A fitted model's guesses for known or invented materials (not simulated directly)

We ran ML-r2SCAN with HSE06 band edges on a phosphorus dopant on a sulfur site (P_S) in Na4PbSi2S6 (space group #5) (remark: further charges may be stable) and found that its (0/-1) thermodynamic transition level above the valence band edge is 0.84 eV.

We ran ML-r2SCAN with HSE06's shift on amorphous ZrGeLaOx (Zr:Ge:La = 43:43:14) (remark: a learned potential made the glass; this method failed a lab check) and found that its estimated Tauc optical gap is 5.21 eV.

We ran ML-r2SCAN on the (11-20) surface of AuScO2 (space group R-3m) (from the bulk band edges) and found that its ionization potential (IP) is 4.35 eV.

When amorphous As31Sb6Te63 is calculated with ML-r2SCAN+D3 (remark: a learned potential made the glass), the formation energy is 0.10 eV/atom.

We ran ML-r2SCAN+rVV10 on RuAl(110) on a delafossite-structured PdCoO2(01−11) substrate (remark: this method failed a lab check) and found that its ideal work of separation (W_sep) is 2.89 J m⁻².

We ran ML-r2SCAN on CsHg2AlS4 (space group #152) and found that its E_form is -0.88 eV/atom.

We ran ML-r2SCAN on K dissolved in W at 850 K and found that its Gibbs free energy of grain boundary segregation is -2.68 eV.

When Cd2H16C24N6O7 (space group #36) is calculated with ML-r2SCAN+rVV10, the electron effective mass is 7.2 mₑ.

When Ag2CuSnTeSe3 (space group #8) is calculated with ML-r2SCAN+rVV10 (remark: without LO-TO splitting), the top zone-centre optical mode is 230 1/cm.

We ran ML-r2SCAN+rVV10 on La3HfSb5 (space group #193) (remark: without LO-TO splitting) and found that its top zone-centre optical mode is 188 1/cm.

We ran ML-r2SCAN with HSE06 band edges on interstitial H in Ba4TeS3 (space group Cmmm) (in the growth that favours it most) (remark: further charges may be stable) and found that its energy of defect formation with the Fermi level at the gap centre is 1.27 eV.

We ran ML-r2SCAN on Li2CaO2 (211) (space group #96) and found that its specific surface energy is 0.98 J m⁻².

We ran ML-r2SCAN+rVV10 with HSE06 band edges on Ta(110) on a scheelite-structured LiYF4(112) substrate and found that its n-type Schottky barrier height is 3.61 eV.

When Ge6SiS3O20 (space group Cmmm) is calculated with ML-r2SCAN, the E_form is -1.57 eV/atom.

When a cubic CoGa(110)/hexagonal AlN(0001)A junction, coincidence cell 2 is calculated with ML-r2SCAN+rVV10 (remark: this method failed a lab check), the separation work is 2.49 J m⁻².

We ran ML-r2SCAN+rVV10 on amorphous SiAlZrOx (Si:Al:Zr = 47:42:11) (remark: a learned potential made the glass) and found that its mass per unit volume is 2.90 g/cc.

We ran ML-r2SCAN on MgNi4Sn (space group #216) and found that its compression modulus is 154 GPa.

When interstitial Zn in MgZn14HgO16 (space group P3m1) is calculated with ML-DD-RSH-CAM (remark: further charges may be stable), the (+1/0) thermodynamic transition level above the valence band edge is 3.17 eV.

When I-4 ZnIn2Se4(001) on Cmcm La3TaO7(110) is calculated with ML-r2SCAN+rVV10 (remark: this method failed a lab check), the separation work is 1.13 J m⁻².

When CdHgS2 (space group #8) is calculated with ML-r2SCAN, the electron effective mass is 0.092 mₑ.

When amorphous HfSiInOx (Hf:Si:In = 61:30:9) is calculated with ML-r2SCAN+rVV10 (remark: a learned potential made the glass), the formation energy is -3.31 eV/atom.

When Sb on Ge's site in Cu2CdGeS4 (space group Pmn21) is calculated with ML-r2SCAN with HSE06 band edges (remark: further charges may be stable), the (0/-1) thermodynamic transition level above the valence band edge is 1.23 eV.

We ran ML-r2SCAN on amorphous tin silicon oxide (Sn0.89Si0.11O2) (remark: a learned potential made the glass) and found that its low-frequency dielectric constant is 13.6.

We ran ML-r2SCAN on Li2TeS3 (space group Cc) and found that its average lattice thermal conductivity κ_L at 300 K without isotope scattering (Boltzmann transport equation, r2SCAN) is 1.11 W m⁻¹ K⁻¹.

When W on Ta's site in BiTa7O19 (space group P-6c2) is calculated with ML-r2SCAN with HSE06 band edges (remark: further charges may be stable), the (0/-1) thermodynamic transition level above the valence band edge is 3.76 eV.

We ran ML-r2SCAN on Sm6Zn2Ge6Se3O20 (space group I41/a) and found that its electron effective mass is 0.40 mₑ.

When Mo and Hf on each other's sites in HfMo3Se8 (space group #187) (charge: 0) is calculated with ML-r2SCAN+rVV10, the swap energy ΔE_swap for two nearby atoms is 0.84 eV.

We ran ML-r2SCAN with HSE06 band edges on a germanium dopant on a titanium site (Ge_Ti) in TiV2O7 (space group #205) (Δμ at the growth limit of lowest defect ΔH_f) (remark: further charges may be stable) and found that its energy of defect formation with the Fermi level at the gap centre is 0.14 eV.

When LaScO2Po (space group #99) is calculated with ML-r2SCAN, the ε_s is 21.3.

When K3BaMnH2F5 (space group #62) is calculated with ML-r2SCAN+rVV10, the E_form is -2.48 eV/atom.

We ran ML-HSEsol on LaZnSbO (space group #129) and found that its ε_inf is 9.8.

We ran an ML model of the study of adsorption in HSE06+D4 (starting from r2SCAN+rVV10's structures) on SnSi (110) (space group #216) and found that its E_ads(O) from HSE06+D4 is -0.76 eV.